The numbers that follow are not calculations or measurements: all are machine-learned estimates of what the specified method would give. Some random noise has been added.

ML-predicted r2SCAN+rVV10 | the Nb(110)-on-ZrO2(100) (polar orthorhombic hafnia structure) interface carrying 6.5 N atoms per square nanometre (remark: this method failed a lab check: a work of adhesion's change between two substrates) | interfacial work of separation | 2.4 J/m²
When the RuAl(110)/Re-ended rhenium diboride-type ReB2(0001) stack with 11.8 N atoms per square nanometre between the layers (remark: not checked against measurements) is treated with ML-predicted r2SCAN, the relaxed film-substrate work of separation is 2.87 J/m2.
Based on ML-predicted r2SCAN, the work of separation (relaxed, with the impurity staying on whichever surface gives the lower energy) for Nb(110) deposited over O at 1/4 monolayer coverage on matlockite-type LaOCl(001) (remark: not checked against measurements) is estimated at 0.7 J/m².
The ML-predicted r2SCAN result for the film-substrate work of separation (including relaxation, with the impurity remaining on the surface where it is more stable) of the Ir(001)/rock salt-type LiF(110) interface after the addition of 3.0 atoms of Cl per square nanometre (remark: not checked against measurements) is about 0.0 J/m2.
The work of separation (relaxed separated slabs minus the joined interface, per unit area, with the impurity on its preferred side) obtained with ML-predicted r2SCAN for the interface between Pt(111) and HfO2(-111) (baddeleyite structure) containing Zr at 4.6 atoms per nm² (remark: not checked against measurements) is 1.3 J/m2.
For rutile-type GeO2(100) coated with Au(001), with 1.1e15 F atoms per square centimetre at the boundary (remark: not checked against measurements), ML-predicted r2SCAN gives the relaxed work of separation (impurity left on the energetically preferred surface) as 0.51 J/m².
Result for the Sn(100)/CuAl2-type Ni2B(101) interface with Cl impurities at 8.8e14 cm⁻² (remark: this method has passed no lab check, and failed one on pairs that react), ML-predicted r2SCAN+rVV10 level, relaxed work of separation (cost per unit area of detaching the film, with the impurity on the more favourable face): about 1.0 J/m².
Within the ML-predicted r2SCAN+rVV10 approximation, the relaxed work of separation for the Mo(110)/NbC(001) (rock salt structure) interface after the addition of an amount of B equivalent to 1/4 ML (remark: this method has passed no lab check, and failed one on pairs that react) takes the value 3.44 J/m2.
The ML-predicted r2SCAN+rVV10 data give the separation energy per unit area (after relaxation, impurity kept on the side that minimizes the energy) for Ru(0001)/Ti-ended PbTiO3(100) (tetragonal perovskite structure) with 12.2 atoms of F per square nanometre between film and substrate (remark: this method failed a lab check: a work of adhesion's change between two substrates) as 1.3 J/m2.
Entry for the interface between Pb(111) and Ta-ended 211 MAX-type Ta2AlC(0001) containing 8.2e14 atoms/cm² of P (remark: not checked against measurements): ML-predicted r2SCAN work of separation (relaxed separated slabs minus the joined interface, per unit area, with the impurity on its preferred side) = about 0.6 J/m².
Going by ML-predicted r2SCAN, the impurity-modified work of separation for Nb(110) on fluorite-type BaF2(110) with N at a dose of 1.3e15 cm^-2 between them (remark: not checked against measurements) should be about 0.4 J/m².
Next is wurtzite-type ZnO(10-10) coated with Ir(001), with 8.0 atoms of Cl per square nanometre at the boundary (remark: not checked against measurements), where ML-predicted r2SCAN puts the relaxed adhesion energy (work per area to split the interface, minimized over which surface keeps the impurity) at 0.1 J/m².
For a system consisting of the Sn(100)-on-zircon-type ZrSiO4(101) interface carrying B at 9.1 atoms per nm² (remark: this method failed a lab check: a work of adhesion's change between two substrates), the ML-predicted r2SCAN+rVV10 relaxed separation energy per unit area is about 0.71 J/m2.
Q: What is the ML-predicted r2SCAN+rVV10 relaxed adhesion energy (work per area to split the interface, minimized over which surface keeps the impurity) for Ag(111) on Fe2P-type Pd2Si(11-21) with 7.5 atoms of N per square nanometre where the two meet (remark: this method has passed no lab check, and failed one on pairs that react)? A: 1.13 J/m2.
